# Values estimated by a neural network for materials that may not exist (not first-principles results)

We ran ML-r2SCAN meta-GGA on a-Hf0.53La0.47O1.442N0.215 (remark: a learned potential made the glass) and found that its static relative permittivity εr is 23.1.
When Tl3USe4(010) surface in P2/c is calculated with ML-RPBE, the DFT-RPBE adsorption energy E_ads of C is 4.70 eV.
When ScWN3 in P212121 is calculated with ML-HSE06+D3, the predicted band gap is 2.27 eV.
We ran ML-r2SCAN meta-GGA on Sr2ScO3I in I4mm (remark: without LO-TO splitting) and found that its ω_max(Γ) is 592 cm-1.
We ran ML-r2SCAN meta-GGA on the (110) surface of AgBTe2 in I-42d and found that its valence band maximum below the vacuum level is 5.15 eV.
When As on O's site in La2Ta3O8S2 in Pnnm (in the growth that favours it most) is calculated with ML-r2SCAN with HSE06 band edges (remark: further charges may be stable), the formation energy ΔEf with the Fermi level at the center of the bandgap is 2.25 eV.
When TmLuF6(110) surface in C2/c is calculated with ML-RPBE, the E_ads of CO (RPBE) is -0.21 eV.
We ran ML-r2SCAN meta-GGA on the Hf–Si antisite pair in Hf5Si4 in Pnma (charge: 0) and found that its antisite pair formation energy (nearby sites) is 4.45 eV.
When ThCaAuInAl in P4/nmm is calculated with ML-r2SCAN meta-GGA, the formation energy per atom is -0.57 eV per atom.
We ran ML-r2SCAN+rVV10 on amorphous 65TeO2·35BaO (remark: a learned potential made the glass) and found that its Young modulus is 32.9 GPa.
When amorphous As38Sb12Te26S24 is calculated with ML-r2SCAN+D3 (remark: a learned potential made the glass), the energy of formation per atom is 0.01 eV per atom.
When ZrNi2Si2 on GaN(0001) is calculated with ML-r2SCAN with HSE06 band edges (remark: this method failed a lab check), the n-type barrier height is 0.47 eV.
We ran ML-r2SCAN meta-GGA on Sc3BBi in Cmmm and found that its formation energy per atom is -0.64 eV per atom.
When the LaYO3–KTaxNb1−xO3 (x = 0.5) heterointerface on NdScO3(001) is calculated with an ML model of a dielectric-dependent hybrid + SOC (remark: this method failed a lab check), the valence band lineup (LaYO3 measured from KTa0.5Nb0.5O3) is -0.14 eV.
We ran ML-r2SCAN+rVV10 on C12H18AgN5O3S in Pmn21 and found that its incompressibility is 15.6 GPa.
When V12Te16Se7Cl in C2/c is calculated with ML-r2SCAN+rVV10, the predicted band gap is 0.00 eV.
We ran ML-r2SCAN meta-GGA on the (100) surface of Mg4Sc3Cr2P3O18 in C2 and found that its surface energy σ is 1.01 J/m^2.
We ran ML-r2SCAN, quasi-harmonic to first order on ZrAg3 in Pnma and found that its average linear CTE at room temperature (r2SCAN) is 15.4 10⁻⁶/K.
We ran ML-r2SCAN meta-GGA on Nd3ScO6 in Cmc21 and found that its high-frequency dielectric constant is 4.11.
We ran ML-r2SCAN+rVV10 with HSE06 band edges on the Au(111)–ZnF2(110) interface and found that its n-type barrier height is 1.50 eV.
We ran ML-RPBE on Nb4C2AsS(20-21) surface in P-6m2 and found that its E_ads of NH (RPBE) is -0.54 eV.
We ran ML-r2SCAN meta-GGA on the (11-20) surface of Mg6Ga5N in R-3c and found that its surface energy σ is 0.79 J/m^2.
When Pd5Pt5Fe2 in C2/c is calculated with ML-r2SCAN meta-GGA, the electron-phonon resistivity at 300 K is 15.3 μΩ cm.
We ran ML-r2SCAN meta-GGA on PbBe4HfO7(10-12) surface in P63mc and found that its valence band maximum below the vacuum level is 5.91 eV.